Estimates for ideal, clean interfaces

| Formula | Functional | Remark | Interfacial work of separation [J/m²] |
|---|---|---|---|
| NbB2(10-11) on a Pd(111) substrate | ML-predicted r2SCAN+rVV10 | - | 3.8 |
| NbTe2(10-1) on a TmAu(110) substrate | ML-predicted r2SCAN+rVV10 | - | 1.4 |
| YZn(100) on a Ta5B6(010) substrate | ML-predicted r2SCAN+rVV10 | - | 3.9 |
| P63/mmc La(0001) on Fm-3m LaSb(100) | ML-predicted r2SCAN+rVV10 | - | 1.5 |
| Ta2C(01-11) on a PdSe2(001) substrate | ML-predicted r2SCAN+rVV10 | this method failed a lab check: work of separation | 2.1 |
| Pm-3m Sc3InN(110) on Fm-3m Ag(100) | ML-predicted r2SCAN+rVV10 | - | 2 |
| Ir(111) on B-ended ReB2(0001) (rhenium diboride structure) | ML-predicted r2SCAN+rVV10 | this method has passed no lab check, and failed one on pairs that react | 3.3 |
| Pnnm PtGe2(101) on P63/mmc BaAgP(10-10) | ML-predicted r2SCAN+rVV10 | this method failed a lab check: work of separation | 1.1 |
| Nb(110) on Si2N2O(010) (sinoite structure) | ML-predicted r2SCAN+rVV10 | this method failed its lab check | 2.8 |
| ferroelectric orthorhombic ZrO2(100) on a MgTe2(100) substrate | ML-predicted r2SCAN+rVV10 | - | 0.6 |
| orthorhombic BiVO4(010) on a CaWO4(001) substrate | ML-predicted r2SCAN+rVV10 | - | 1.3 |
| TaS2(0001) on a Sr3P4(010) substrate | ML-predicted r2SCAN+rVV10 | this method failed a lab check: work of separation | 1 |